{"formula": "Ra3SrTa2O9", "sg": "P63/mmc", "case": "Ra migration by the vacancy mechanism, charge: 2, path: the easiest", "xc": "ML-r2SCAN on a learned potential's paths", "migration energy [eV]": 2.13}
{"formula": "YIrZn", "sg": "#146", "case": "Ir interstitial migration, path: the easiest", "xc": "ML-r2SCAN on a learned potential's paths", "migration energy [eV]": 0.87}
{"formula": "BaRhPb", "sg": "#62", "case": "V_{Pb} migration, path: the easiest", "xc": "ML-r2SCAN on a learned potential's paths", "migration energy [eV]": 1.39}
{"formula": "Y2Ta3In4O6", "sg": "#12", "case": "V_{O} migration, path: the easiest", "xc": "ML-r2SCAN+U on a learned potential's paths", "migration energy [eV]": 1.61}
{"formula": "Mg5OS4", "sg": "#11", "case": "V_{O} migration, ion charge: -2, path: the easiest", "xc": "ML-HSE06 on a learned potential's paths", "migration energy [eV]": 1.62}
{"formula": "BaNiC2", "sg": "#123", "case": "V_{Ni} migration, path: the easiest", "xc": "ML-r2SCAN on a learned potential's paths", "migration energy [eV]": 1.68}
{"formula": "Ba2Ag2NiO2Se2", "sg": "#139", "case": "V_{Ag} migration, ion charge: 1, path: the easiest", "xc": "ML-r2SCAN on a learned potential's paths", "migration energy [eV]": 0.13}
{"formula": "Li4CaP2", "sg": "#166", "case": "Li interstitial migration, ion charge: 3, path: the easiest", "xc": "ML-r2SCAN+rVV10 on a learned potential's paths", "migration energy [eV]": 0.50}
{"formula": "cesium uranyl trinitrate (CsUO2(NO3)3)", "sg": "#15", "case": "V_{Cs} migration, ion charge: 1, path: the easiest", "xc": "ML-r2SCAN on a learned potential's paths", "migration energy [eV]": 1.02}
{"formula": "BaPdO3", "sg": "#63", "case": "V_{O} migration, path: the easiest", "xc": "ML-r2SCAN on a learned potential's paths", "migration energy [eV]": 1.56}
{"formula": "Cu2CdGeS4", "sg": "I-4", "case": "Cu migration by the vacancy mechanism, charge: 1, path: the easiest", "xc": "ML-r2SCAN on a learned potential's paths", "migration energy [eV]": 1.03}
{"formula": "ordered Hg0.125Zn0.875S", "sg": "#216", "case": "S interstitial migration, path: the easiest", "xc": "ML-HSE06 on a learned potential's paths", "migration energy [eV]": 0.56}
{"formula": "Ta4Nb2Cu3O18", "sg": "I-42m", "case": "Cu migration by the vacancy mechanism, charge: 2, path: the easiest", "xc": "ML-r2SCAN+U on a learned potential's paths", "migration energy [eV]": 1.91}
{"formula": "La5Mo2O12", "sg": "#5", "case": "La interstitial migration, ion charge: 3, path: the easiest", "xc": "ML-r2SCAN+U on a learned potential's paths", "migration energy [eV]": 1.70}
{"formula": "YZr4N4", "sg": "#174", "case": "V_{Y} migration, path: the easiest", "xc": "ML-r2SCAN+rVV10 on a learned potential's paths", "migration energy [eV]": 2.61}
{"formula": "RbN", "sg": "#13", "case": "V_{Rb} migration, path: the easiest", "xc": "ML-r2SCAN+rVV10 on a learned potential's paths", "migration energy [eV]": 0.31}
{"formula": "hafnium(IV) oxynitrate (HfO(NO3)2)", "sg": "#62", "case": "N interstitial migration, ion charge: 2, path: the easiest", "xc": "ML-HSE06 on a learned potential's paths", "migration energy [eV]": 1.02}
{"formula": "Hg2Nb2O7", "sg": "#15", "case": "V_{Hg} migration, ion charge: 2, path: the easiest", "xc": "ML-r2SCAN on a learned potential's paths", "migration energy [eV]": 1.16}
{"formula": "titanium (Ti)", "sg": "#227", "case": "V_{Ti} migration, path: the easiest", "xc": "ML-r2SCAN on a learned potential's paths", "migration energy [eV]": 0.39}
{"formula": "CaCuScTeS2", "sg": "Cmcm", "case": "Te migration by the interstitial mechanism, charge: 1, path: the easiest", "xc": "ML-HSE06 on a learned potential's paths", "migration energy [eV]": 0.32}
{"formula": "Ca3Ni6WB2", "sg": "#166", "case": "V_{Ni} migration, path: the easiest", "xc": "ML-r2SCAN on a learned potential's paths", "migration energy [eV]": 1.68}
{"formula": "Ca6Fe2O", "sg": "#225", "case": "Ca interstitial migration, path: the easiest", "xc": "ML-r2SCAN on a learned potential's paths", "migration energy [eV]": 0.16}
{"formula": "HfZnAsN", "sg": "#129", "case": "V_{Zn} migration, ion charge: 3, path: the easiest", "xc": "ML-r2SCAN on a learned potential's paths", "migration energy [eV]": 0.71}
{"formula": "Rb12Ba7ScU4Se24", "sg": "#2", "case": "V_{U} migration, ion charge: 2, path: the easiest", "xc": "ML-HSE06 on a learned potential's paths", "migration energy [eV]": 2.01}